Properties predicted by machine learning for possibly hypothetical materials (not first-principles results):

Formula, Symmetry, Theory, 589 nm birefringence
rhombohedral rubidium aluminum bismuth chloride (Rb₃Al₂Bi₆Cl₂₉), "R3m, #160", ML-r²SCAN shifted to the HSE06 gap + SOC, 0.029